Surrogate-model predictions

| Crystal | Theory | Remark | Result |
|---|---|---|---|
| Ca(001) deposited on Si-terminated W5Si3-structured W5Si3(110) | surrogate r²SCAN+rVV10 | this method has passed no lab check, and failed one on pairs that react | separation work 2.2 J m-2 |
| IrSi(101) with a ScRh3(100) overlayer | surrogate r²SCAN+rVV10 | - | ideal work of separation (W_sep) 4.42 J m-2 |
| MoSi2(001) with a TiSi2(111) (Fddd) overlayer | surrogate r²SCAN+rVV10 | - | ideal work of separation (W_sep) 2.65 J m-2 |
| YPd3(111) with a Ni3Ge(111) overlayer | surrogate r²SCAN+rVV10 | - | ideal work of separation (W_sep) 3.24 J m-2 |
| Pm-3n Nb3Pt(111) on Pmn21 Cu2HgSiS4(010) | surrogate r²SCAN+rVV10 | this method failed a lab check: work of separation | ideal work of separation (W_sep) 2.81 J m-2 |
| Pm-3m LaZn(111) on Fm-3m Mg2Ge(111) | surrogate r²SCAN+rVV10 | this method failed a lab check: work of separation | ideal work of separation (W_sep) 1.39 J m-2 |
| Fm-3m Co(111) on Fddd Sc2Se3(001) | surrogate r²SCAN+rVV10 | this method failed a lab check: work of separation | ideal work of separation (W_sep) 1.44 J m-2 |
| monoclinic MoTe2(001) with a W2C(101) overlayer | surrogate r²SCAN+rVV10 | - | ideal work of separation (W_sep) 2.02 J m-2 |
| NdGa2(0001) with a TmAu(100) overlayer | surrogate r²SCAN+rVV10 | - | ideal work of separation (W_sep) 2.84 J m-2 |
| SiC(110) (F-43m) with a NiB(010) overlayer | surrogate r²SCAN+rVV10 | this method failed a lab check: work of separation | ideal work of separation (W_sep) 2.94 J m-2 |
| R-3c Al2O3(01-12) on R-3c IrF3(10-11) | surrogate r²SCAN+rVV10 | - | ideal work of separation (W_sep) 1.72 J m-2 |
| Cmcm SrSn(010) on Pnma Fe3C(010) | surrogate r²SCAN+rVV10 | - | ideal work of separation (W_sep) 1.81 J m-2 |
| rhombohedral LaAlO3(01-12) with a GaP(110) overlayer | surrogate r²SCAN+rVV10 | - | ideal work of separation (W_sep) 0.83 J m-2 |
| P3121 IrGe4(0001) on P63/mmc Mg(10-11) | surrogate r²SCAN+rVV10 | - | ideal work of separation (W_sep) 2.14 J m-2 |
| Ni2In3(0001) with a RuAl(100) overlayer | surrogate r²SCAN+rVV10 | - | ideal work of separation (W_sep) 3.65 J m-2 |
| TbHg(100) with an IrSi(011) overlayer | surrogate r²SCAN+rVV10 | - | ideal work of separation (W_sep) 3.6 J m-2 |